# Learned estimates of DFT results (not simulated directly)

Crystal & Symmetry & Theory & Result \\
\hline
Ba3Cu2Ga2 & #143 & ML-r²SCAN, quasi-harmonic to first order & mean linear thermal expansion coefficient at 300 K from r2SCAN 19 ×10⁻⁶ K⁻¹ \\
FeHfRhZr & #63 & ML-r²SCAN, quasi-harmonic to first order & mean linear thermal expansion coefficient at 300 K from r2SCAN 8 ×10⁻⁶ K⁻¹ \\
La3CuS5 & P63cm & ML-r²SCAN, quasi-harmonic to first order & mean linear thermal expansion coefficient at 300 K from r2SCAN 12 ×10⁻⁶ K⁻¹ \\
GeSi3Te4 & #160 & ML-r²SCAN+rVV10, quasi-harmonic to first order & mean linear thermal expansion coefficient at 300 K from r2SCAN 14 ×10⁻⁶ K⁻¹ \\
AlBa2Ga6ScTi2 & #25 & ML-r2SCAN & αV/3 at 300 K 14 ×10⁻⁶ K⁻¹ \\
C3NNb4 & #139 & ML-r²SCAN, quasi-harmonic to first order & mean linear thermal expansion coefficient at 300 K from r2SCAN 7 ×10⁻⁶ K⁻¹ \\
As5S2Sb2Sc9 & #155 & ML-r²SCAN, quasi-harmonic to first order & mean linear thermal expansion coefficient at 300 K from r2SCAN 12 ×10⁻⁶ K⁻¹ \\
BiIO2Sr & #63 & ML-r²SCAN, quasi-harmonic to first order & mean linear thermal expansion coefficient at 300 K from r2SCAN 16 ×10⁻⁶ K⁻¹ \\